Estimated by a model fitted to DFT

## cubic LaMg (111) on tetragonal MoO2 (100)
ML-estimated r2SCAN+rVV10 results
work of separation: 3.54 J m-2

## ε-Ni3N (0001) on face-centered cubic Pb (111)
ML-estimated r2SCAN+rVV10 results
work of separation: 2.59 J m-2

## P4/mmm PdHg(101) on Fm-3m TaN(100)
ML-estimated r2SCAN+rVV10 results
work of separation: 1.96 J m-2

## tetragonal Pd4S (001) on A15 Nb3Te (100)
ML-estimated r2SCAN+rVV10 results
work of separation: 4.7 J m-2

## Tl (0001)/ζ-Fe2N-structured V2C (110)
ML-estimated r2SCAN+rVV10 results
remark: this method has passed no lab check, and failed one on pairs that react
work of separation: 1.98 J m-2

## Pm-3m ZrRh3(100) on Fm-3m CdF2(110)
ML-estimated r2SCAN+rVV10 results
remark: this method failed a lab check: work of separation
work of separation: 2.15 J m-2

## Fm-3m Ni(111) on Cmcm HfGe2(021)
ML-estimated r2SCAN+rVV10 results
work of separation: 3 J m-2

## tetragonal Hf2Si (001) on orthorhombic V6Si5 (110)
ML-estimated r2SCAN+rVV10 results
work of separation: 4.15 J m-2

## Pnma LaYO3(100) on C2/m BaBiO3(111)
ML-estimated r2SCAN+rVV10 results
work of separation: 1.61 J m-2

## orthorhombic BaAg2 (011) on tetragonal SnO2 (110)
ML-estimated r2SCAN+rVV10 results
remark: this method failed a lab check: work of separation
work of separation: 1.63 J m-2

## hexagonal NbAu2 (10-11) on tetragonal Pd4Se (001)
ML-estimated r2SCAN+rVV10 results
work of separation: 3.45 J m-2

## hexagonal close-packed Os (0001) on cubic InP (110)
ML-estimated r2SCAN+rVV10 results
remark: this method failed a lab check: work of separation
work of separation: 2.84 J m-2

## Mg (0001)/SiO2 (101) (α-cristobalite type)
ML-estimated r2SCAN+rVV10 results
remark: this method failed a lab check: a work of adhesion's change between two substrates
work of separation: 0.17 J m-2

## rhombohedral MgCN2 (01-12) on rhombohedral RbTmS2 (10-11)
ML-estimated r2SCAN+rVV10 results
work of separation: 0.34 J m-2

## body-centered cubic Li (110) on tetragonal CuInS2 (101)
ML-estimated r2SCAN+rVV10 results
remark: this method failed a lab check: work of separation
work of separation: 1.94 J m-2

## cubic Li2Te (111) on tetragonal K2PdCl4 (111)
ML-estimated r2SCAN+rVV10 results
work of separation: 0.3 J m-2

## Co2Si-type Ni2Ge (001) on HfO2 (010) [Pbca]
ML-estimated r2SCAN+rVV10 results
remark: this method failed a lab check: work of separation
work of separation: 1.41 J m-2

## Ti (0001)/TiO2 (101) (rutile type)
ML-estimated r2SCAN+rVV10 results
remark: this method failed a lab check: a work of adhesion's change between two substrates
work of separation: 3.54 J m-2

## orthorhombic GeS (001) on orthorhombic GdAlO3 (001)
ML-estimated r2SCAN+rVV10 results
work of separation: 0.52 J m-2

## K (110)/fluorite-structured PbF2 (111)
ML-estimated r2SCAN+rVV10 results
remark: this method failed a lab check: a work of adhesion's change between two substrates
work of separation: 0.59 J m-2

## layered perovskite Ca3Ti2O7 (110) on cubic ZnSe (110)
ML-estimated r2SCAN+rVV10 results
work of separation: 0.64 J m-2

## hexagonal Cd (0001) on cubic SrPd2 (100)
ML-estimated r2SCAN+rVV10 results
work of separation: 1.98 J m-2

## rock-salt NiO (100) on rhombohedral Th3N4 (0001)
ML-estimated r2SCAN+rVV10 results
work of separation: 0.97 J m-2

## monoclinic Ni3Sn4 (001) on tetragonal MnO2 (100)
ML-estimated r2SCAN+rVV10 results
remark: this method failed a lab check: work of separation
work of separation: 1.58 J m-2